Surrogate-model predictions

| formula | space group | case | theory | remark | result |
|---|---|---|---|---|---|
| θ-Al<sub>2</sub>O<sub>3</sub> | C2/m | complex formed by Zn at the Al position and Ga at the Al position (Zn<sub>Al</sub>–Ga<sub>Al</sub>) | surrogate HSE06 | shallow levels aren't counted | charge-state transition level (0/−1) referenced to the VBM 0.97 eV |
| O2 Zr1 | P2<sub>1</sub>/c | Mo<sub>i</sub> diffusion, monoclinic, net charge 0 | ML-predicted r2SCAN | - | migration barrier 2.6 eV |
| In1 P1 | F-43m | P-vacancy-assisted migration of P-site Ga, zinc-blende, triply positive | ML-HSE06 | - | migration barrier 2.05 eV |
| zinc-blende ZnS | F-43m | B on Zn's site next to a vacancy of S | ML-predicted HSE06 | shallow levels aren't counted | charge-state transition level (0/−1) referenced to the VBM 2.64 eV |
| diamond-cubic Ge | Fd-3m | P on Ge's site next to interstitial Li | ML-estimated HSE06 | shallow levels aren't counted | charge-state transition level (+2/0) referenced to the VBM 0.55 eV |
| quartz (SiO<sub>2</sub>) | P3<sub>2</sub>21 | complex formed by an interstitial K atom and an interstitial H atom (K<sub>i</sub>–H<sub>i</sub>) | surrogate HSE06 | shallow levels aren't counted | charge-state transition level (+2/0) under the CBM 4.07 eV |
| InGaZnO4 | P2/m | Ga on Zn's site next to P on O's site, an ordered alloy | surrogate HSE06 | - | binding energy of the complex (Ga<sub>Zn</sub><sup>+1</sup> + P<sub>O</sub><sup>+5</sup> → (Ga<sub>Zn</sub>–P<sub>O</sub>)<sup>+6</sup>, positive means attraction) -2.35 eV |
| bixbyite In2O3 | Ia-3 | Ni on In's site next to Zr on In's site | ML-HSE06 | shallow levels aren't counted | charge-state transition level (+2/+1) referenced to the VBM 0.48 eV |
| m-HfO<sub>2</sub> | - | complex formed by an interstitial vanadium atom and La at the Hf position | ML-estimated HSE06 | - | binding energy of the complex (E<sub>F</sub> at the CBM, positive means attraction) -0.01 eV |
| BN | F-43m | Ca migration by the interstitial mechanism, zinc-blende, charge +2 | surrogate HSE06 | - | migration barrier 2.04 eV |
| wurtzite GaN | - | complex formed by Y at the Ga position and C at the Ga position (Y<sub>Ga</sub>–C<sub>Ga</sub>) | ML-HSE06 | shallow levels aren't counted | charge-state transition level (+1/0) referenced to the VBM 3.04 eV |
| SiC | P63mc | Sn migration by the vacancy mechanism, 4H, on Si's site, paired with a vacancy of Si, charge +2 | ML-HSE06 | - | migration barrier 7.07 eV |
| Ge1 O2 | P4<sub>2</sub>/mnm | interstitial vanadium diffusion, rutile, doubly positive | surrogate r2SCAN | - | migration barrier 1.31 eV |
| C | Fd-3m | complex formed by a substitutional Ru dopant and a substitutional Al dopant (Ru<sub>C</sub>–Al<sub>C</sub>) | ML-predicted HSE06 | shallow levels aren't counted | charge-state transition level (+1/0) referenced to the VBM 3.45 eV |
| 2H-AlN | - | complex formed by C at the N position and As at the N position (C<sub>N</sub>–As<sub>N</sub>) | estimated HSE06 | shallow levels aren't counted | charge-state transition level (0/−1) referenced to the VBM 2.32 eV |
| zinc-blende Si<sub>0.5</sub>Ge<sub>0.5</sub> | - | complex formed by Lu at the Ge position and a Ge-on-Si antisite defect (Lu<sub>Ge</sub>–Ge<sub>Si</sub>), compositionally ordered alloy | ML-estimated HSE06 | - | binding energy of the complex (E<sub>F</sub> at the CBM, positive means attraction) 0.25 eV |
| O3 Y2 | Ia-3 | interstitial vanadium diffusion, bixbyite, net charge 0 | estimated r2SCAN | - | migration barrier 1.69 eV |
| ZnTe | F-43m | Li on Zn's site next to Mo on Zn's site | estimated HSE06 | - | binding energy of the complex (Li<sub>Zn</sub><sup>-1</sup> + Mo<sub>Zn</sub><sup>0</sup> → (Li<sub>Zn</sub>–Mo<sub>Zn</sub>)<sup>-1</sup>, positive means attraction) 0.07 eV |
| beta-Si3N4 | P63/m | Ti on Si's site next to interstitial Na | ML-estimated HSE06 | shallow levels aren't counted | charge-state transition level (−1/−2) referenced to the VBM 5.49 eV |
| GaAs | F-43m | Hf migration by the interstitial mechanism, zinc-blende, charge 0 | ML-HSE06 | - | migration barrier 1.64 eV |
| rhombohedral LaAlO3 | R-3c | Sn on Al's site next to a vacancy of La | surrogate HSE06 | - | binding energy of the complex (Sn<sub>Al</sub><sup>+1</sup> + V<sub>La</sub><sup>-1</sup> → (Sn<sub>Al</sub>–V<sub>La</sub>)<sup>0</sup>, positive means attraction) 0.39 eV |
| zinc-blende GaP | F-43m | complex formed by Y at the Ga position and Ca at the Ga position (Y<sub>Ga</sub>–Ca<sub>Ga</sub>) | surrogate HSE06 | - | binding energy of the complex (Ca<sub>Ga</sub><sup>-1</sup> + Y<sub>Ga</sub><sup>0</sup> → (Ca<sub>Ga</sub>–Y<sub>Ga</sub>)<sup>-1</sup>, positive means attraction) -0.09 eV |
| diamond cubic Si | Fd-3m | complex formed by a substitutional Bi dopant and a substitutional Ag dopant (Bi<sub>Si</sub>–Ag<sub>Si</sub>) | surrogate HSE06 | - | binding energy of the complex (Ag<sub>Si</sub><sup>-1</sup> + Bi<sub>Si</sub><sup>+1</sup> → (Ag<sub>Si</sub>–Bi<sub>Si</sub>)<sup>0</sup>, positive means attraction) 0.84 eV |
| ZnO | P63mc | Ru migration by the interstitial mechanism, wurtzite, charge +2 | ML-HSE06 | - | migration barrier 1.41 eV |
| HfZrO4 | Pc | B on Hf's site next to interstitial O, an ordered alloy | ML-HSE06 | - | binding energy of the complex (B<sub>Hf</sub><sup>0</sup> + O<sub>i</sub><sup>0</sup> → (B<sub>Hf</sub>–O<sub>i</sub>)<sup>0</sup>, positive means attraction) 1.31 eV |
| cubic Sc<sub>2</sub>O<sub>3</sub> | - | complex formed by an interstitial Cu atom and Ga at the Sc position (Cu<sub>i</sub>–Ga<sub>Sc</sub>) | estimated HSE06 | shallow levels aren't counted | charge-state transition level (+1/−1) referenced to the VBM 4.74 eV |
| anatase (TiO<sub>2</sub>) | - | complex formed by an interstitial N atom and Si at the Ti position (N<sub>i</sub>–Si<sub>Ti</sub>) | estimated HSE06 | shallow levels aren't counted | charge-state transition level (+3/+2) referenced to the VBM 1.82 eV |
| Co1 Si2 | Fm-3m | Si-vacancy-assisted migration of Si-site Zr, fluorite-type | estimated r2SCAN | - | migration barrier 2.1 eV |
| F1 O1 Y1 | R-3m | Mn<sub>i</sub> diffusion, rhombohedral, net charge 0 | estimated HSE06 | - | migration barrier 1.14 eV |
| ceria (CeO<sub>2</sub>) | Fm-3m | complex formed by an interstitial Cl atom and Cl at the O position (Cl<sub>i</sub>–Cl<sub>O</sub>) | ML-HSE06 | shallow levels aren't counted | charge-state transition level (+4/+2) referenced to the VBM 0.57 eV |
| rutile SnO2 | P42/mnm | Sc on Sn's site next to interstitial H | ML-estimated HSE06 | shallow levels aren't counted | charge-state transition level (+1/0) referenced to the VBM 0.45 eV |
| cubic BAs | - | complex formed by Si at the B position and Ca at the B position (Si<sub>B</sub>–Ca<sub>B</sub>) | ML-estimated HSE06 | shallow levels aren't counted | charge-state transition level (+1/0) referenced to the VBM 0.24 eV |